## chalcopyrite BeSiP2
ML-r²SCAN results
estimated energy band gap: 1.47 eV

## amorphous hafnium tungsten lanthanum tantalum oxide (W/(Hf+W+La+Ta) = 0.25, La/(Hf+W+La+Ta) = 0.06, Ta/(Hf+W+La+Ta) = 0.05)
ML-r2SCAN with HSE06's shift results
remark: a learned potential made the glass; this method failed a lab check
estimated optical gap E_opt from Tauc extrapolation: 4.21 eV

## SbTe2 (P42/mnm)
ML-HSE results
estimated energy band gap: 0.00 eV

## amorphous silicon potassium boron oxide (K/(Si+K+B) = 0.25, B/(Si+K+B) = 0.08)
ML-r2SCAN with HSE06's shift results
remark: a learned potential made the glass; this method failed a lab check
estimated optical gap E_opt from Tauc extrapolation: 6.49 eV

## Ca2Sn3GeCl12 (#12)
ML-HSE06, on the structure from r2SCAN+rVV10 results
high-frequency dielectric constant (HSE06): 3.69

## amorphous As13Sb7Ge20Te44Se16
ML-HSE results
remark: a learned potential made the glass
estimated energy gap excluding band tails: 1.45 eV

## Ba2HfTe4 (#11)
ML-r2SCAN+rVV10 results
estimated energy band gap: 1.79 eV

## LaRh3 (#194), (0001)-oriented surface
ML-r2SCAN+rVV10 results
work function Φ: 2.62 eV